Machine-learning estimates, not calculations

{"formula": "m-HfO2", "case": "pair made of a tellurium dopant on an oxygen site and an indium dopant on a hafnium site", "xc": "estimated HSE06", "binding energy (positive if they attract) (In_Hf(-1) + Te_O(+6) → In_Hf–Te_O(+5)) [eV]": 2.05}